# Surrogate-model predictions for possibly hypothetical materials (not calculations)

When Cu(001) on top of HfSiO₄(100) is calculated with ML-r²SCAN+rVV10 with HSE06 band edges, the electron barrier height is 2.54 eV.
We ran ML-r²SCAN+rVV10 with HSE06 band edges on Ba(110) on AlPO4(10−12) (berlinite structure) and found that its electron barrier height is 1.61 eV.
We ran ML-r²SCAN+rVV10 with HSE06 band edges on Pb(001) on top of CaWO₄(112) and found that its electron barrier height is 1.10 eV.
When Au(001) on MgF2(100) (rutile structure) is calculated with ML-r²SCAN+rVV10 with HSE06 band edges, the electron barrier height is 3.06 eV.
When Ga(010) on top of Zr-terminated SrZrO₃(101) is calculated with ML-r²SCAN+rVV10 with HSE06 band edges, the electron barrier height is 1.84 eV.
When Rh(001) on top of LiYF₄(112) is calculated with ML-r²SCAN+rVV10 with HSE06 band edges, the electron barrier height is 4.52 eV.
When La(111) on top of Li₂O(111) is calculated with ML-r²SCAN+rVV10 with HSE06 band edges, the electron barrier height is 3.46 eV.
When Mo(110) on top of GaN(112̄0) is calculated with ML-r²SCAN+rVV10 with HSE06 band edges, the electron barrier height is 1.01 eV.
When Ta(110) on top of ZnF₂(110) is calculated with ML-r²SCAN+rVV10 with HSE06 band edges, the electron barrier height is 1.39 eV.
We ran ML-r²SCAN+rVV10 with HSE06 band edges on Ga(010) on top of NaF(110) and found that its electron barrier height is 3.01 eV.
When Sn(100) on top of NaTaO₃(010) is calculated with ML-r²SCAN+rVV10 with HSE06 band edges, the electron barrier height is 0.43 eV.
We ran ML-r²SCAN+rVV10 with HSE06 band edges on Ir(111) on top of 4H-type SiC(101̄0) and found that its electron barrier height is 1.94 eV.